Task: estimate the ML-r2SCAN+U result for monoclinic Cs$_4$F$_{15}$Mn$_2$Na$_2$V (C2/c, no. 15).
Answer: shear modulus 15.9 GPa

Q: What does ML-r2SCAN give for Cu4Ni3Mo2Pt (P-1)?
A: The shear modulus is 78 GPa.

Q: What does ML-r2SCAN give for hexagonal Ba$_4$Ca$_9$Co$_3$NiSr$_3$ (P$\bar{6}$m2, no. 187)?
A: The shear modulus is 8.4 GPa.

Q: What does ML-r2SCAN+rVV10 give for orthorhombic CuFe$_3$Sc$_4$ (Cmmm, no. 65)?
A: The shear modulus is 36.2 GPa.

Q: What does ML-r2SCAN+U give for C2Co(SO4)2 (P21/c)?
A: The shear modulus is 18.8 GPa.

Q: What does ML-r2SCAN give for orthorhombic AsRuW (Pnma, no. 62)?
A: The shear modulus is 88 GPa.

Task: estimate the ML-r2SCAN+U result for monoclinic Ba$_4$Ca$_2$F$_{23}$Ti$_3$V (P2$_1$/m, no. 11).
Answer: shear modulus 25.5 GPa

Q: What does ML-r2SCAN+U+rVV10 give for monoclinic O$_6$PuTe$_2$ (P2$_1$/c, no. 14)?
A: The shear modulus is 27.7 GPa.

Q: What does ML-r2SCAN+rVV10 give for triclinic C$_8$H$_{16}$Sr$_2$O$_{14}$ (P$\bar{1}$, no. 2)?
A: The shear modulus is 14.4 GPa.

Q: What does ML-r2SCAN give for monoclinic AgAlMgTe$_3$ (Cm, no. 8)?
A: The shear modulus is 15.1 GPa.

Task: estimate the ML-r2SCAN+U+rVV10 result for monoclinic BrCl$_2$Ti (Pm, no. 6).
Answer: shear modulus 10.8 GPa

Task: estimate the ML-r2SCAN result for orthorhombic BaGa$_2$Pt (Cmcm, no. 63).
Answer: shear modulus 25.5 GPa

Task: estimate the ML-r2SCAN result for hexagonal Al$_2$P$_2$Sr (P6$_3$/mmc, no. 194).
Answer: shear modulus 49 GPa

Task: estimate the ML-r2SCAN result for tetragonal Mn$_3$PdZn$_2$ (P4mm, no. 99).
Answer: shear modulus 49 GPa

Task: estimate the ML-r2SCAN+rVV10 result for tetragonal O$_4$Se$_2$Th$_3$ (I4/mmm, no. 139).
Answer: shear modulus 64 GPa

Task: estimate the ML-r2SCAN result for orthorhombic In$_3$Se$_2$Te$_2$V (Cmm2, no. 35).
Answer: shear modulus 8.3 GPa

Q: What does ML-r2SCAN+rVV10 give for monoclinic Cl$_2$In$_3$O$_4$Pr$_3$S$_2$Se$_2$ (Cc, no. 9)?
A: The shear modulus is 33.3 GPa.

Task: estimate the ML-r2SCAN result for ErIr2Al3 (P6/mmm).
Answer: shear modulus 77 GPa

Q: What does ML-r2SCAN give for AlPtSi (F-43m)?
A: The shear modulus is 38.6 GPa.

Task: estimate the ML-r2SCAN result for monoclinic AcCa$_4$Cu$_4$Mg$_2$ (C2, no. 5).
Answer: shear modulus 15.0 GPa

Task: estimate the ML-r2SCAN result for Y2Ni5O7 (P-6m2).
Answer: shear modulus 62 GPa

Task: estimate the ML-r2SCAN result for monoclinic Br$_9$La$_2$Sb (C2, no. 5).
Answer: shear modulus 5.5 GPa

Q: What does ML-r2SCAN give for rhombohedral zinc metastannate (ZnSnO$_3$) (R$\bar{3}$, no. 148)?
A: The shear modulus is 53 GPa.

Q: What does ML-r2SCAN give for YZnGa2Ag3 (R-3m)?
A: The shear modulus is 29.0 GPa.

Q: What does ML-r2SCAN give for tetragonal FeRhSn$_{12}$Y$_5$ (I4, no. 79)?
A: The shear modulus is 37.1 GPa.

Q: What does ML-r2SCAN give for monoclinic In$_4$S$_{15}$Se$_{12}$Te$_3$Zn$_{24}$ (Cm, no. 8)?
A: The shear modulus is 28.6 GPa.

Task: estimate the ML-r2SCAN result for trigonal HoLi$_2$ScSe$_4$ (P$\bar{3}$m1, no. 164).
Answer: shear modulus 30.1 GPa

Q: What does ML-r2SCAN give for tetragonal BaErGe$_2$Ru$_2$ (P4mm, no. 99)?
A: The shear modulus is 33.1 GPa.

Q: What does ML-r2SCAN give for CeP6N12H4 (Fmm2)?
A: The shear modulus is 69 GPa.

Q: What does ML-r2SCAN+rVV10 give for tetragonal Al$_{32}$Ge$_4$Na$_5$ (P$\bar{4}$m2, no. 115)?
A: The shear modulus is 31.6 GPa.

Q: What does ML-r2SCAN+rVV10 give for orthorhombic NbSSe (Pnnm, no. 58)?
A: The shear modulus is 29.9 GPa.

Task: estimate the ML-r2SCAN result for ZrTi3Sb4Ir4 (P1).
Answer: shear modulus 68 GPa